Machine-learning estimates, not calculations

1. α-V3S(101) grown on monoclinic MgV2O6(001): ML-predicted r2SCAN+rVV10 (remark: this method failed a lab check: work of separation) interface separation energy 2.3 J/m²
2. R-3m PdCoO2(0001) on P63/mmc BaNiO3(10-10): ML-predicted r2SCAN+rVV10 (remark: this method failed a lab check: work of separation) interface separation energy 1.79 J/m²
3. R-3m Ti8C5(01-12) on Fm-3m DyH2(111): ML-predicted r2SCAN+rVV10 interface separation energy 2.09 J/m²
4. ferroelectric orthorhombic ZrO2(100) grown on rock-salt HoN(100): ML-predicted r2SCAN+rVV10 interface separation energy 1.65 J/m²
5. monoclinic ZrTe3(001) grown on cubic ScS(100): ML-predicted r2SCAN+rVV10 interface separation energy 0.78 J/m²
6. orthorhombic CaAg(010) grown on orthorhombic Sb2Se3(100): ML-predicted r2SCAN+rVV10 (remark: this method failed a lab check: work of separation) interface separation energy 1.49 J/m²
7. tetragonal CuGaS2(101) grown on tetragonal AlInP2(100) [zincblende (110)]: ML-predicted r2SCAN+rVV10 interface separation energy 1.18 J/m²
8. cubic NiMnSb(100) grown on rhombohedral GeTe(11-20): ML-predicted r2SCAN+rVV10 (remark: this method failed a lab check: work of separation) interface separation energy 1.86 J/m²
9. TaN(11-20) (P-62m) grown on monoclinic ZrO2(110): ML-predicted r2SCAN+rVV10 (remark: this method failed a lab check: work of separation) interface separation energy 1.04 J/m²
10. fcc Co(111) grown on rock-salt KI(100): ML-predicted r2SCAN+rVV10 (remark: this method failed a lab check: work of separation) interface separation energy 0.5 J/m²
11. trigonal Sm2O2S(0001) grown on cubic Tl2PtCl6(110): ML-predicted r2SCAN+rVV10 interface separation energy 0.37 J/m²
12. hexagonal HfB2(10-11) grown on tetragonal Hf5Te4(110): ML-predicted r2SCAN+rVV10 interface separation energy 1.8 J/m²